compound, space group, method, predicted electronic band gap [eV]
Re5Sc12Ge9C4, P1, ML-r²SCAN, 0.00